Surrogate-model predictions

We ran estimated HSE06 hybrid DFT on Sr on Hf's site next to interstitial O in HfZrO4 [Pc] (an ordered alloy) (remark: shallow levels aren't counted) and found that its transition level above valence band (+2/0) is 0.87 eV.
We ran ML-predicted HSE06 hybrid DFT on a pair made of germanium incorporated on the silicon sublattice and barium incorporated on the silicon sublattice in quartz (silica) [P3<sub>2</sub>21] and found that its binding energy (positive if they attract) (Ba_Si(+2) + Ge_Si(0) → Ba_Si–Ge_Si(+2)) is 0.38 eV.
We ran ML-predicted HSE06 hybrid DFT on a pair made of an indium monovacancy and silicon incorporated on the zinc sublattice in IGZO (InGaZnO<sub>4</sub>) [P2/m] (ordered alloy phase) and found that its binding energy (positive if they attract) (Si_Zn(+2) + v_In(0) → Si_Zn–v_In(+2)) is 0.46 eV.
We ran ML-estimated HSE06 hybrid DFT on a pair made of copper at an interstitial site and carbon at an interstitial site in m-hafnium oxide and found that its binding energy (positive if they attract) (C_i(+4) + Cu_i(+1) → C_i–Cu_i(+5)) is -0.34 eV.
We ran ML-HSE06 hybrid DFT on a pair made of iron at an interstitial site and substitutional ruthenium in diamond cubic silicon [Fd-3m] and found that its binding energy (positive if they attract) (between neutral defects) is 0.83 eV.
We ran ML-estimated r2SCAN meta-GGA on oxygen-vacancy-assisted migration of oxygen-site chlorine in bixbyite yttrium oxide (-1 charge state) and found that its migration barrier is 3.05 eV.
We ran surrogate HSE06 hybrid DFT on a pair made of germanium incorporated on the aluminum sublattice and silver incorporated on the aluminum sublattice in alpha-alumina [R-3c] (remark: shallow levels aren't counted) and found that its transition level below conduction band (-1/-3) is 1.7 eV.
We ran surrogate HSE06 hybrid DFT on Mn on Mo's site next to a vacancy of Mo in 2H-MoS2 [P63/mmc] and found that its binding energy (positive if they attract) (Mn_Mo(-1) + v_Mo(-2) → Mn_Mo–v_Mo(-3)) is 0.11 eV.